# Approximate values from a learned model for materials that may not exist

ML-r²SCAN+rVV10 run on tetragonal Sr2Ag4AlTe3 (space group P-4m2) finished: formation energy = -0.68 eV per atom